{"compound": "C11H15PO3", "space_group": "P-1", "method": "ML-r²SCAN + spin-orbit coupling", "r²SCAN energy gap with spin-orbit interaction [eV]": 4.03}
{"compound": "SrMgPF", "space_group": "P4/nmm", "method": "ML-r²SCAN + spin-orbit coupling", "r²SCAN energy gap with spin-orbit interaction [eV]": 2.18}
{"compound": "Ga7AlAs8", "space_group": "F-43m", "method": "ML-r²SCAN + spin-orbit coupling", "r²SCAN energy gap with spin-orbit interaction [eV]": 1.01}
{"compound": "GaPdBr6", "space_group": "P-1", "method": "ML-r²SCAN + spin-orbit coupling", "r²SCAN energy gap with spin-orbit interaction [eV]": 0.61}
{"compound": "C7H13ClMgPdS", "space_group": "P-1", "method": "ML-r²SCAN + spin-orbit coupling", "r²SCAN energy gap with spin-orbit interaction [eV]": 2.58}
{"compound": "Ga2SeO", "space_group": "P-3m1", "method": "ML-r²SCAN + spin-orbit coupling", "r²SCAN energy gap with spin-orbit interaction [eV]": 1.35}
{"compound": "BaLaLiTe2S", "space_group": "Cmcm", "method": "ML-r²SCAN + spin-orbit coupling", "r²SCAN energy gap with spin-orbit interaction [eV]": 1.45}
{"compound": "CaLa2O4", "space_group": "Pnma", "method": "ML-r²SCAN + spin-orbit coupling", "r²SCAN energy gap with spin-orbit interaction [eV]": 3.49}
{"compound": "Rb2TlAlO4", "space_group": "I-4", "method": "ML-r²SCAN + spin-orbit coupling", "r²SCAN energy gap with spin-orbit interaction [eV]": 2.20}
{"compound": "Cs3MgCa2Cl9", "space_group": "P21/c", "method": "ML-r²SCAN + spin-orbit coupling", "r²SCAN energy gap with spin-orbit interaction [eV]": 6.10}
{"compound": "Ag3MoP5H4N2F2", "space_group": "P21/m", "method": "ML-r²SCAN + spin-orbit coupling", "r²SCAN energy gap with spin-orbit interaction [eV]": 0.64}
{"compound": "YScS3", "space_group": "R3", "method": "ML-r²SCAN + spin-orbit coupling", "r²SCAN energy gap with spin-orbit interaction [eV]": 2.27}
{"compound": "Cu2PoBr6", "space_group": "P-31m", "method": "ML-r²SCAN + spin-orbit coupling", "r²SCAN energy gap with spin-orbit interaction [eV]": 0.79}
{"compound": "MgLu2Br2Cl6", "space_group": "C2/m", "method": "ML-r²SCAN + spin-orbit coupling", "r²SCAN energy gap with spin-orbit interaction [eV]": 4.56}
{"compound": "O23H14N2", "space_group": "P21", "method": "ML-r²SCAN + spin-orbit coupling", "r²SCAN energy gap with spin-orbit interaction [eV]": 3.68}
{"compound": "Gd2O2Se", "space_group": "I4/mmm", "method": "ML-r²SCAN + spin-orbit coupling", "r²SCAN energy gap with spin-orbit interaction [eV]": 2.48}
{"compound": "strontium yttrium niobate", "space_group": "I4/m", "method": "ML-r²SCAN + spin-orbit coupling", "r²SCAN energy gap with spin-orbit interaction [eV]": 3.71}
{"compound": "TlCu3S2", "space_group": "C2/m", "method": "ML-r²SCAN + spin-orbit coupling", "r²SCAN energy gap with spin-orbit interaction [eV]": 0.43}
{"compound": "SrTl2Te2", "space_group": "R-3m", "method": "ML-r²SCAN + spin-orbit coupling", "r²SCAN energy gap with spin-orbit interaction [eV]": 1.07}
{"compound": "Sr4SbP9O28", "space_group": "Pnma", "method": "ML-r²SCAN + spin-orbit coupling", "r²SCAN energy gap with spin-orbit interaction [eV]": 4.76}
{"compound": "Rb2K2SiO4", "space_group": "P-1", "method": "ML-r²SCAN + spin-orbit coupling", "r²SCAN energy gap with spin-orbit interaction [eV]": 3.32}
{"compound": "Ge10H23C13N5O4", "space_group": "P-1", "method": "ML-r²SCAN + spin-orbit coupling", "r²SCAN energy gap with spin-orbit interaction [eV]": 3.31}
{"compound": "ZnSnP14", "space_group": "Pnma", "method": "ML-r²SCAN + spin-orbit coupling", "r²SCAN energy gap with spin-orbit interaction [eV]": 1.50}
{"compound": "magnesium fluoride", "space_group": "Pa-3", "method": "ML-r²SCAN + spin-orbit coupling", "r²SCAN energy gap with spin-orbit interaction [eV]": 7.95}